Rough figures, taken from calculations and perturbed at random.

According to approximate hybrid DFT (HSE06), the metastable charge-state transition level (0/−) under the CBM for a nearest-neighbor V_O–F_O pair in hexagonal La2O3 equals about 0.86 eV.
For a Σ3(112) Mo GB with C inserted in cavity 2, the E_seg per defect at the approximate DFT (r2SCAN) level of theory is -1.4 eV.
The approximate DFT (r2SCAN) data give the metastable charge-state transition level (0/−) referenced to the VBM for a nearest-neighbor F_N–Cd_Ga pair in GaN as about 1.95 eV.
Question: For a nearest-neighbor Si_Zr–C_O pair in m-ZrO2, what is the metastable charge-state transition level (−/2−) referenced to the VBM in approximate hybrid DFT (HSE06)? Answer: 3.8 eV.
Checked the approximate DFT (r2SCAN) energy to move the dopant from the silicon interior to the Si0.75Ge0.25 interior for O as an interstitial at the interface of Si0.75Ge0.25 on Si(001) (1.69×10¹⁴ per cm²) (remark: the alloy is an ordered stand-in; a nearly equal site gives another shift) and got about -0.02 eV.
Based on approximate hybrid DFT (HSE06), the E_rel (In site, In0.5Ga0.5As atomic layer 2, main interface site = 0) for Ge_Al, Ge_Ga or Ge_In at the In0.5Al0.5As/In0.5Ga0.5As(001) interface (1.44×10¹⁴ per cm²) is estimated at about 0.0 eV.
For the upper bound on the 3D migration barrier for migration of the Hf_Ga–V_Ga pair in β-Ga2O3 (q=-2) (remark: r2SCAN's barrier changed by -0.35 eV from the smaller supercell to the larger, so it may not be converged in the cell's size), the approximate DFT (r2SCAN) value is about 3.69 eV.
